Estimates for ideal, clean interfaces

## Rh(110) deposited on Ru₅Si₃(110)
ML-r2SCAN+rVV10 results
W_sep: 4.93 J/m²

## TiGe₂(010) deposited on TaB(001)
ML-r2SCAN+rVV10 results
W_sep: 3.53 J/m²

## Fm-3m Cs2ZrCl6(111) on I41/amd ThSiO4(100)
ML-r2SCAN+rVV10 results
W_sep: 0.58 J/m²

## Ta₂B(001) deposited on Cu₂SnTe₃(010)
ML-r2SCAN+rVV10 results
W_sep: 2.53 J/m²

## Sc₃InN(100) deposited on ScGe(111)
ML-r2SCAN+rVV10 results
W_sep: 2.37 J/m²

## ScGe(001) deposited on Ru(101̄0)
ML-r2SCAN+rVV10 results
W_sep: 3.65 J/m²

## Ni₂B(101) deposited on TmTl(100)
ML-r2SCAN+rVV10 results
W_sep: 3.8 J/m²

## NbP(001) deposited on PrBr₃(101̄0)
ML-r2SCAN+rVV10 results
remark: this method failed a lab check: work of separation
W_sep: 1.06 J/m²

## Hf(0001) on HfN(001) (rock salt structure)
ML-r2SCAN+rVV10 results
remark: this method has passed no lab check, and failed one on pairs that react
W_sep: 2.97 J/m²

## CuS₂(110) deposited on Nb₂GaC(0001)
ML-r2SCAN+rVV10 results
W_sep: 4.68 J/m²

## Pbam Y4C5(010) on P63/mmc Hf3Al3C5(0001)
ML-r2SCAN+rVV10 results
W_sep: 2.55 J/m²

## Cu₂SnTe₃(010) deposited on TmAu(110)
ML-r2SCAN+rVV10 results
W_sep: 1.55 J/m²